In place of calculations or measurements, all entries below give a machine-learned model's estimate of what the named method would yield. Some random noise has been added.

The table lists the estimated HSE binding energy (positive if they attract) (between neutral defects) for the (Cl(Si) + Nbᵢ) complex in diamond cubic Si (Fd3̄m, cubic) as 2.2 eV.
According to estimated r²SCAN, the bulk-to-interface segregation energy for the LaGe (relaxed from COD 7222537)/Si(001) interface with an extra Cr atom between lattice sites (remark: an idealized interface) equals -1.9 eV.
Property: association energy (neutral defects, positive means attraction); system: carbon on the oxygen site complexed with interstitial zirconium (C(O)–Zrᵢ) in C-type Y₂O₃; estimated HSE value: 6.45 eV.
The estimated HSE value of the E$_{bind}$ (energy cost of separating the pair) for neutral pair from neutral constituents for a Ca$_{Ge}$-Cr$_{Ge}$ pair in zinc-blende SiGe (ordered alloy structure) is 0.9 eV.
In the estimated r²SCAN description of the N_Si substitutional defect at the Si(001) face beneath a layer of Pt3Pb (relaxed from COD 1523554) (remark: an idealized interface), the segregation energy (minimum dopant energy over interface sites minus its energy within the semiconductor) is -1.7 eV.
The estimated HSE value of the binding energy (positive if they attract) (between neutral defects) for H_O–Co_In in cubic indium sesquioxide is 0.3 eV.
Estimated HSE | Ta on In's site next to interstitial Co in zinc-blende InP (F-43m) | binding energy (positive if they attract) (between neutral defects) | about 1.4 eV
For the segregation energy per dopant atom for W at an interstitial site where a-Al0.5Ca0.5O0.91N0.23 meets Si3Ge(001) (remark: an idealized interface; a learned potential made the glass), the estimated r²SCAN value is -0.82 eV.
For the Nb–B complex (Nb_i–B_i) in zinc-blende SiC, the binding energy (neutral defects, positive means attraction) expected from estimated HSE is 1.67 eV.
Entry for Ge-site Ga adjacent to a vacancy on the Ge sublattice in rutile GeO2 (P42/mnm): estimated HSE binding energy (positive if they attract) (between neutral defects) = about -0.7 eV.
Entry for a single Cu interstitial attached to a dopant-vacancy complex of composition In4V in diamond-cubic Ge (Fd-3m): estimated HSE attachment energy (one extra neutral interstitial joining a neutral cluster, positive if bound) = about 1.16 eV.
Result for N on the Si sublattice at the interface that Si(110) forms with HfMo2 (remark: an idealized interface), estimated r²SCAN level, interface segregation energy (lowest-energy interface site minus semiconductor bulk site): -3.0 eV.
The segregation energy for interstitial Pt at the interface of Ge(110) with an overlayer of Re (remark: an idealized interface), according to estimated r²SCAN, is about -2.7 eV.
The binding energy (positive if they attract) (between neutral defects) that estimated HSE assigns to the (H_i + Sc_i) complex in rutile TiO2 (P42/mnm, #136) is 0.0 eV.
The estimated HSE prediction for the binding energy (positive if they attract) (between neutral defects) of the (Ag$_\text{i}$–Ga$_\text{N}$) defect complex in sinoite (Si$_{2}$N$_{2}$O) is 4.0 eV.
As for an extra Sc atom between lattice sites added to the vacancy-centred NV cluster in diamond cubic Si (Fd-3m), the interstitial trapping energy (energy before capture minus energy after, neutral charge states throughout) with estimated HSE comes out at about 4.08 eV.
Density functional theory with estimated r²SCAN puts the impurity-modified work of separation for a layer of Co(0001) on a substrate of LaScO3(100) with Cl impurities at 1.2e15 cm⁻² sandwiched between them (remark: not checked against measurements) at 1.0 J/m².
In estimated HSE, the binding energy of the complex (> 0 is attractive) for neutral defects associated with the carbon-chlorine pair (C_i–Cl_i) in anatase (TiO2) is 2.6 eV.
